Machine-learning estimates, not calculations

estimated hybrid DFT (HSE06) gives the Crᵢ–Y_Hf complex in polar orthorhombic hafnium dioxide (No. 29) (remark: shallow levels aren't counted) a charge-state transition level (2+/3+) referenced to the VBM of 1.4 eV.
ML-hybrid DFT (HSE06) predicts that the O_C–As_C complex in zinc-blende carborundum (remark: shallow levels aren't counted) has a charge-state transition level (1+/3+) referenced to the VBM of 1.17 eV.